Machine-learning estimates, not calculations

Within ML-estimated r²SCAN+rVV10, a Pt₂Ge₃(100)/PdHg(110) stack is found to have an ideal work of separation (W_sep) of 2.14 J m⁻².

Within ML-estimated r²SCAN+rVV10, a Zn(0001)/Sc₂Te₃(001) stack (remark: this method failed a lab check: work of separation) is found to have an ideal work of separation (W_sep) of 0.51 J m⁻².

Within ML-estimated r²SCAN+rVV10, Au(001) on NbB(111) (CrB structure) (remark: this method has passed no lab check, and failed one on pairs that react) is found to have a separation work of 3.32 J m⁻².

a LuIr₂(110)/Sr₂SnS₄(010) stack was studied in ML-estimated r²SCAN+rVV10 (remark: this method failed a lab check: work of separation), where its ideal work of separation (W_sep) equals 1.64 J m⁻².

Within ML-estimated r²SCAN+rVV10, Hf(0001) on B-terminated AlB₂(0001) (remark: this method has passed no lab check, and failed one on pairs that react) is found to have a separation work of 5.33 J m⁻².

P63/mcm Zr5Al3C(10-10) on P4/nmm LaOBr(001) was studied in ML-estimated r²SCAN+rVV10 (remark: this method failed a lab check: work of separation), where its ideal work of separation (W_sep) equals 0.44 J m⁻².

a ScPt(111)/TaIr₃(111) stack was studied in ML-estimated r²SCAN+rVV10, where its ideal work of separation (W_sep) equals 3.72 J m⁻².

a Ru₄Si₃(001)/Au(100) stack was studied in ML-estimated r²SCAN+rVV10, where its ideal work of separation (W_sep) equals 2.8 J m⁻².

Within ML-estimated r²SCAN+rVV10, a ScRh₃(110)/Ba₂MgWO₆(100) stack (remark: this method failed a lab check: work of separation) is found to have an ideal work of separation (W_sep) of 2.02 J m⁻².

Within ML-estimated r²SCAN+rVV10, a TiRu(111)/MoSi₂(001) stack is found to have an ideal work of separation (W_sep) of 4.9 J m⁻².

a NbAs(001)/ZrRh₃(100) stack was studied in ML-estimated r²SCAN+rVV10, where its ideal work of separation (W_sep) equals 4.85 J m⁻².

F-43m GaAs(111)A on Pnma BaCl2(001) was studied in ML-estimated r²SCAN+rVV10, where its ideal work of separation (W_sep) equals 0.43 J m⁻².